Zr₂Ba (I4/mcm, no. 140), (1 0 0) slab; ML-r²SCAN; surface energy: 0.6 J/m²
HfZrPd₆ (Pmmn, no. 59); ML-r²SCAN; predicted band gap: 0.0 eV
silver (111)/Sc-terminated scandium diboride (11−21) stack; ML-r2SCAN+rVV10 (remark: this method failed a lab check); work of separation: 1.9 J/m²
Se₅₀Te₂₂W₂₈ glass; ML-r2SCAN+rVV10 (remark: a learned potential made the glass); density: 6.7 g/cm³
amorphous SiO2/HfO2 with an oxide layer of 75% Gd and 25% Po; ML-r²SCAN (remark: a learned potential made the glass; this method failed a lab check; the HfO2 is largely crystalline); threshold shift: -0.72 V
SrNd₂In₂O₇ (P4₂/mnm, no. 136); ML-r²SCAN (remark: without LO-TO splitting); top optical phonon: 679 cm⁻¹
InGa3P4 (P-43m), Si on Ga's site; ML-HSE06 (remark: further charges may be stable); transition level above valence band (+1/0): 2.1 eV
As₂₄Ge₈S₃₀Se₃₈ glass; ML-r2SCAN+rVV10 (remark: a learned potential made the glass); density: 3.7 g/cm³
amorphous Al48Zr42Hf10 oxide; ML-r2SCAN+rVV10 (remark: a learned potential made the glass); density: 5.0 g/cm³
Y₂In₅Ga (Pbam, no. 55), (1 1 0) slab; ML-r²SCAN; surface energy: 0.9 J/m²
Ga₉S₉₁ glass; an ML model of a learned potential; density: 2.2 g/cm³
Ta₂C (P-31m, no. 162), neutral C-site vacancy (VC), C-rich chemical potentials; ML-r²SCAN; defect formation energy: 3.0 eV
Mg₉Bi₆Sb₈As₁₂ (Cmcm, no. 63); ML-r²SCAN; mean linear thermal expansion at 300 K: 11 ppm/K
ZnGa2AsTe2 (I-4m2), Zn on Ga's site; ML-r2SCAN+rVV10 with HSE06 band edges (remark: further charges may be stable); transition level above valence band (0/-1): 0.0 eV
cobalt disilicide (111) [Fm-3m] deposited on HfW₂ (111) [Fd-3m]; ML-r2SCAN+rVV10 (remark: this method failed a lab check); work of separation: 5.0 J/m²
interface of Al₀.₉₃₇₅Ga₀.₀₆₂₅As₀.₆₈₇₅P₀.₃₁₂₅ with aluminum phosphide, coherently strained to (110)-oriented AlAs₀.₉₃₇₅P₀.₀₆₂₅; ML-HSE06 + spin-orbit coupling (remark: this method failed a lab check); electron barrier from the first layer into the second: -0.3 eV